Machine-learning estimates, not calculations

Formula, Space group, Case, Functional, Result
low quartz (silica), -, Sn–Zn defect pair (SnSi–ZnSi), estimated HSE06, association energy (energy released on pairing) for Sn_{Si}⁰ + Zn_{Si}⁻² -> (Sn_{Si}-Zn_{Si})⁻² 0.08 eV
beta-Ga2O3, C2/m, Ba on Ga's site next to Y on Ga's site, estimated HSE06, association energy (energy released on pairing) for Ba_{Ga}⁰ + Y_{Ga}⁰ -> (Ba_{Ga}-Y_{Ga})⁰ 0.2 eV
zinc blende Si₀.₅Ge₀.₅, #216, "Au–C defect pair (AuSi–CGe), alloy in an ordered configuration", ML-estimated HSE06, association energy (energy released on pairing) for Au_{Si}⁻² + C_{Ge}⁰ -> (Au_{Si}-C_{Ge})⁻² 0.41 eV
tetragonal germanium dioxide, -, Ga–Fe defect pair (Ga_{Ge}–Feᵢ), ML-estimated HSE06, association energy (energy released on pairing) for Ga_{Ge}⁻¹ + Feᵢ⁺¹ -> (Ga_{Ge}-Feᵢ)⁰ 0.61 eV
zinc-blende CdTe, F-43m, Br on Te's site next to interstitial Cl, ML-predicted HSE06, association energy (energy released on pairing) for Fermi energy at mid-gap 0.65 eV
beta-Si3N4, P63/m, Sc on Si's site next to a vacancy of Si, surrogate HSE06, association energy (energy released on pairing) for Sc_{Si}⁻¹ + V_{Si}⁰ -> (Sc_{Si}-V_{Si})⁻¹ 1.01 eV
2H-MoS2, P63/mmc, F on S's site next to Li on Mo's site, ML-predicted HSE06, association energy (energy released on pairing) for neutral pair from neutral constituents 2.37 eV
Si₂N₂O (disilicon dinitride oxide), #36, B–W defect pair (BSi–WSi), ML-estimated HSE06, association energy (energy released on pairing) for B_{Si}⁻¹ + W_{Si}⁰ -> (B_{Si}-W_{Si})⁻¹ 0.32 eV
wurtzite gallium nitride, -, Be–Y defect pair (BeGa–YGa), ML-HSE06, association energy (energy released on pairing) for Be_{Ga}⁻¹ + Y_{Ga}⁰ -> (Be_{Ga}-Y_{Ga})⁻¹ 0.2 eV
4H-silicon carbide, #186, As–Pt defect pair (AsSi–PtSi), ML-predicted HSE06, association energy (energy released on pairing) for As_{Si}⁺¹ + Pt_{Si}⁻³ -> (As_{Si}-Pt_{Si})⁻² 1.15 eV
HfSiO4, I41/amd, Nb on Hf's site next to Sr on Si's site, ML-predicted HSE06, association energy (energy released on pairing) for Nb_{Hf}⁺¹ + Sr_{Si}⁻² -> (Nb_{Hf}-Sr_{Si})⁻¹ 1.39 eV
m-zirconia, -, Cl–Cu defect pair (Cl_{O}–Cuᵢ), estimated HSE06, association energy (energy released on pairing) for Cl_{O}⁺¹ + Cuᵢ⁻¹ -> (Cl_{O}-Cuᵢ)⁰ 0.75 eV
MgO (magnesium oxide), #225, Te–H defect pair (Te_{O}–Hᵢ), estimated HSE06, association energy (energy released on pairing) for Fermi energy at the valence band edge -0.93 eV
rutile tin dioxide, -, Li–Be defect pair (Li_{Sn}–Beᵢ), ML-estimated HSE06, association energy (energy released on pairing) for Li_{Sn}⁻³ + Beᵢ⁺² -> (Li_{Sn}-Beᵢ)⁻¹ 4.09 eV
HfZrO4, Pc, "Ta on Hf's site next to interstitial Zr, an ordered alloy", ML-HSE06, association energy (energy released on pairing) for neutral pair from neutral constituents 1.09 eV
wurtzite aluminum nitride, -, Fe–Ga defect pair (FeAl–GaAl), ML-estimated HSE06, association energy (energy released on pairing) for Fe_{Al}⁰ + Ga_{Al}⁰ -> (Fe_{Al}-Ga_{Al})⁰ -0.02 eV